compound  symmetry  system  method  remark  IP [eV]
CsEuMo2O8(010) surface  Pccm, No. 49  -  ML-r2SCAN  -  5.46
RbDy(SO4)2(001) surface  Pnna, No. 52  -  ML-r2SCAN  4f levels left out  6.96
Y3BO3N2(010) surface  Pmmm, No. 47  -  ML-r2SCAN  -  4.63
Na4PdIn3O8(510) surface  C2/m, No. 12  -  ML-r2SCAN  -  4.33
NaB7PO2N7F2(100) surface  P-1, No. 2  -  ML-r2SCAN+rVV10  -  6.25
Mg4P2O  I4/mmm  (101) surface  ML-r2SCAN+rVV10  -  3.87
Tl2Ge2Te5(001) surface  C2/c, No. 15  -  ML-r2SCAN  -  5.13
Na3H2I(121) surface  Immm, No. 71  -  ML-r2SCAN+rVV10  -  5.06
Ca5Ti2N6(201) surface  C2/m, No. 12  -  ML-r2SCAN  -  2.81
Zn5TeSe4  I-4  (100) surface  ML-r2SCAN+rVV10  -  5.81
NaCoP2O7(013) surface  P2_12_12_1, No. 19  -  ML-r2SCAN+U  -  7.42
YSc7O12(111) surface  C2/c, No. 15  -  ML-r2SCAN  -  6.22
SrMnCl4(103) surface  I4_1/amd, No. 141  -  ML-r2SCAN  -  6.94
FeAsO4  I41/amd  (110) surface  ML-r2SCAN+U  -  8.23
NaCdGaTe3(100) surface  C222, No. 21  -  ML-r2SCAN  -  5.47
SnGeO4(010) surface  P2/c, No. 13  -  ML-r2SCAN  -  7.69
K2MgSnO4  I-42m  (110) surface  ML-r2SCAN+rVV10  -  4.12
LiMg2AuO4(100) surface  C2/m, No. 12  -  ML-r2SCAN  -  5.38
HgCaSi2N4  I-4  (100) surface  ML-r2SCAN  -  4.98
Rb2V3Te2S6  Aem2  (110) surface  ML-r2SCAN+D4  -  4.88
Ca3TaF11(1-10) surface  P-1, No. 2  -  ML-r2SCAN+rVV10  -  9.03
Ca2SrH4Cl2(001) surface  I4/mmm, No. 139  -  ML-r2SCAN  -  5.70
TlMoO4(01-12) surface  R32, No. 155  -  ML-r2SCAN  -  7.36
CuZn4InAlO8(012) surface  P2_1/c, No. 14  -  ML-r2SCAN  -  5.45
ZnCd3Se4(010) surface  Pmn2_1, No. 31  -  ML-r2SCAN+rVV10  -  5.94
AgMgGaTe3(011) surface  C222_1, No. 20  -  ML-r2SCAN+rVV10  -  5.53
Sr6Sn2Cl2O9  Pna21  (001) surface  ML-r2SCAN  -  4.80
LiGaPo2(110) surface  I-42d, No. 122  -  ML-r2SCAN+rVV10  -  5.22
Si2As2Se5(0001) surface  P-3m1, No. 164  -  ML-r2SCAN+D4  -  4.98
PtNbO3F(011) surface  P2_1/c, No. 14  -  ML-r2SCAN+rVV10  -  6.46
SrCaTi2O6(010) surface  Amm2, No. 38  -  ML-r2SCAN+rVV10  -  6.39
CsTlWCl6  P312  (0001) surface  ML-r2SCAN+rVV10  -  4.79